Neural-network predictions for materials that may not exist (not calculations)

hexagonal LaMnSi(10-10) surface (P6_3/mmc)
functional: ML-DFT-r2SCAN
workfunction: 2.66 eV

orthorhombic Y3Al(100) surface (Pnma)
functional: ML-DFT-r2SCAN
workfunction: 3.07 eV

AgSn2Bi3 (P3m1), (11-20) surface
functional: ML-r2SCAN+rVV10
workfunction: 4.23 eV

tetragonal RhZn4(231) surface (I4/m)
functional: ML-DFT-r2SCAN
workfunction: 4.41 eV